Formula & Symmetry & Theory & Result \\
\hline
Cs$_8$As$_3$PPd$_2$S$_{16}$ & P$\bar{1}$ & ML-DFT-HSE06 & electronic permittivity 3.85 \\
SbI$_3$ & P$\bar{3}$1m & ML-r²SCAN and r²SCAN+rVV10 & electronic permittivity 6.73 \\
Na$_2$VOF$_4$ & C2/c & ML-r²SCAN+U and HSE06 & electronic permittivity 2.15 \\
MgCd$_2$ZnTe$_4$ & I$\bar{4}$ & ML-DFT-r2SCAN & electronic permittivity by r2SCAN 6.78 \\
CeMgV$_3$BrO$_9$ & P2$_1$/m & ML-r²SCAN+U and HSE06 & electronic permittivity 4.27 \\
BaCo$_2$(PO$_4$)$_2$ & Amm2 & ML-DFT-HSE06 & electronic permittivity 2.87 \\
La$_5$ScSi$_2$O$_{13}$ & Pm & ML-DFT-r2SCAN & electronic permittivity by r2SCAN 3.84 \\
BaSc$_2$Se$_4$ & P2/m & ML-r²SCAN and r²SCAN+rVV10 & electronic permittivity 6.60 \\
CsSnBi & Pnma & ML-DFT-HSE06 & electronic permittivity 7.49 \\
Ga$_2$SiS & I$\bar{4}$2d & ML-DFT-r2SCAN & electronic permittivity 10.1 \\
Sn$_2$Te$_2$AsN$_3$ & P$\bar{1}$ & ML-DFT-r2SCAN & electronic permittivity 11.3 \\
ScInS2 & C2/c & ML-DFT-HSE06 & electronic permittivity 8.9 \\
Rb$_2$Ti$_4$O$_9$ & P6$_3$/m & ML-DFT-r2SCAN & electronic permittivity 4.15 \\
BaTePtO$_6$ & I4$_1$22 & ML-DFT-r2SCAN & electronic permittivity 4.08 \\
Zn3Cd3Fe4Ge2S16 & P1 & ML-DFT-r2SCAN & electronic permittivity by r2SCAN 6.55 \\
Hg$_3$BeS$_4$ & I$\bar{4}$2m & ML-DFT-r2SCAN & electronic permittivity 7.96 \\
KTeO2F & I-4m2 & ML-DFT-r2SCAN & electronic permittivity by r2SCAN 2.89 \\
RbErTe$_2$ & R$\bar{3}$m & ML-DFT-r2SCAN & electronic permittivity by r2SCAN 5.76 \\
NiMnP$_2$O$_7$ & C2 & ML-r²SCAN+U and HSE06 & electronic permittivity 3.02 \\
Na$_{11}$Ti$_6$Al$_3$Ir$_2$O$_{28}$ & C2/m & ML-DFT-r2SCAN & electronic permittivity 5.62 \\
Mg$_2$Cd$_2$Te$_3$I$_2$ & I$\bar{4}$m2 & ML-DFT-r2SCAN & electronic permittivity 5.07 \\
Li$_2$AgAsS$_4$ & I$\bar{4}$ & ML-DFT-HSE06 & electronic permittivity 4.82 \\
CaZnOSe & Pca2$_1$ & ML-DFT-r2SCAN & electronic permittivity 4.81 \\
Cs2HgSeS & P-42m & ML-DFT-r2SCAN & electronic permittivity by r2SCAN 4.44 \\
orthorhombic VLi2RbSe4 & Pnma & ML-DFT-r2SCAN & electronic permittivity by r2SCAN 4.95 \\
tetragonal Pr2PbS4 & I-42d & ML-r²SCAN and r²SCAN+rVV10 & electronic permittivity 8.6 \\
Ta$_2$Cr$_3$CoMo$_2$O$_{16}$ & Cm & ML-DFT-HSE06 & electronic permittivity 5.41 \\
NaCaBi$_5$O$_{11}$ & C2/c & ML-DFT-HSE06 & electronic permittivity 5.22 \\
AgPdP$_2$O$_7$ & P2$_1$2$_1$2$_1$ & ML-DFT-HSE06 & electronic permittivity 4.08 \\
K$_5$Na$_3$Ga$_{10}$Ag$_2$Te$_{20}$ & Cc & ML-DFT-r2SCAN & electronic permittivity 6.84 \\
Cs$_2$TlFeF$_6$ & Fm$\bar{3}$m & ML-r²SCAN+U and HSE06 & electronic permittivity 2.61 \\
SnSi$_5$ & I$\bar{4}$m2 & ML-DFT-r2SCAN & electronic permittivity by r2SCAN 12.9 \\